Estimated by a model fitted to DFT

Task: estimate the ML-estimated r2SCAN+rVV10 result for TaNi3(010) grown on CaCd2As2(0001) (remark: this method failed a lab check: work of separation).
Answer: W_sep 2.41 J/m2

Q: What does ML-estimated r2SCAN+rVV10 give for PdGe(111) grown on Cu(110)?
A: The W_sep is 2.6 J/m2.

Task: estimate the ML-estimated r2SCAN+rVV10 result for Nb2Se3(10-1) grown on fcc Co(100).
Answer: W_sep 1.68 J/m2

Q: What does ML-estimated r2SCAN+rVV10 give for TmAu(111) grown on BaF2(111) (remark: this method failed a lab check: work of separation)?
A: The W_sep is 0.93 J/m2.

Task: estimate the ML-estimated r2SCAN+rVV10 result for monoclinic MoO2(100) grown on Au(111).
Answer: W_sep 1.12 J/m2

Q: What does ML-estimated r2SCAN+rVV10 give for Cd(10-10) grown on Pb(100)?
A: The W_sep is 0.87 J/m2.

Q: What does ML-estimated r2SCAN+rVV10 give for TaSe3(10-1) grown on SrZn2As2(0001) (remark: this method failed a lab check: work of separation)?
A: The W_sep is 0.33 J/m2.

Q: What does ML-estimated r2SCAN+rVV10 give for BP(110) grown on Ca3SiO(100)?
A: The W_sep is 1.21 J/m2.